Estimates, from a fitted model

Table. ML-estimated specific electrical resistance [μΩ·cm].
cerium ruthenium arsenide (CeRuAs) | 200
Mn4TmB2 | 100
TiB<sub>0.05</sub>C<sub>1.95</sub>Sb | 58
SmGe3Bi2Pd2Rh | 110
Al-Sn compound AlSn | 27
ytterbium germanide (Yb<sub>3</sub>Ge<sub>5</sub>) | 90
titanium tin arsenide (TiSnAs) | 68
PbSe<sub>2</sub>Yb<sub>2</sub> | 130
cubic Al-Sn compound Al<sub>2</sub>Sn (#227) | 15
CsNi2Te2 | 170
RuSn3 | 100
Mn-Ag-Bi compound MnAgBi | 100
LaVPO (P4/nmm) | 727
Hf4AlN3 | 100
V2GeC0.8N0.2 | 51
Bi6Ir6O23Pt | 170